Crystal	Symmetry	Theory	Remark	Estimated band gap [eV]
SrLa2Ga2O7	Ama2	ML-hybrid DFT (HSE06)	-	5.06
NaY2OsO6	P2_1/c	ML-hybrid DFT (HSE06)	-	2.65
Cu2P2TeSe3	C2	ML-GW (G0W0 from r²SCAN)	-	0.86
Ba2Mg5Sn3	C2/c	ML-hybrid DFT (HSE06)	-	0.00
LiCu3ZrSe4	P-43m	ML-hybrid DFT (HSE06)	-	2.64
Zn6SbN3	Ia-3	ML-HSE06+D3	-	0.14
KNa3Pt4As4S8	P1	ML-HSE06+D3	-	2.42
Rb2TlAsO3	P2_13	ML-hybrid DFT (HSE06)	-	3.43
TbBO3 (terbium orthoborate)	P-1	ML-hybrid DFT (HSE06)	4f levels left out	6.96
HgIn4I4Br2	P4/mnc	ML-HSEsol	-	1.59
YTaO4	C2/c	ML-G0W0 with spin-orbit coupling	-	6.30
Hf8Th7SbO32	Cmm2	ML-hybrid DFT (HSE06)	-	3.75
Sn2MnScO6	Fm-3m	ML-hybrid DFT (HSE06)	-	0.72
Ga5SiTeS6	P1	ML-G0W0 with spin-orbit coupling	-	2.81
K12TaTe4As3Se12	R3m	ML-hybrid DFT (HSE06)	-	1.93
RaCu14FeO16	Pmmm	ML-hybrid DFT (HSE06)	-	0.77
HgPrAlZrO6	P4mm	ML-hybrid DFT (HSE06)	4f levels left out	2.89
Ba2ZrMn3F15	R-3	ML-hybrid DFT (HSE06)	-	3.55
Ba3Sr2Mg2Al7Pd	P-4m2	ML-hybrid DFT (HSE06)	-	0.00
H10C3S3O	P2_12_12_1	ML-hybrid DFT (HSE06)	-	4.68
MgPd3O6	P312	ML-hybrid DFT (HSE06)	-	1.33
KCuPO4 (potassium copper phosphate)	P-4m2	ML-hybrid DFT (HSE06)	-	3.79
V6CrCu2O17	P-1	ML-hybrid DFT (HSE06)	-	1.19
KMgAlSb2	P2/m	ML-hybrid DFT (HSE06)	-	1.24
Cs2CuMnSe4	Fddd	ML-hybrid DFT (HSE06)	-	0.00
MgRhCoSi	F-43m	ML-hybrid DFT (HSE06)	-	0.00
InBiSe	Pbam	ML-hybrid DFT (HSE06)	-	1.02
Rb2NaZnAs2	P-4m2	ML-hybrid DFT (HSE06)	-	0.00
AgCeO4	Cmmm	ML-hybrid DFT (HSE06)	-	0.73
Ti6ZnCd3Hg2O18	R3	ML-hybrid DFT (HSE06)	-	3.66
Cd2TiPb2O8	C2/m	ML-hybrid DFT (HSE06)	-	2.12
C6H18N4O7S2	P-1	ML-GW (G0W0 from r²SCAN)	-	8.01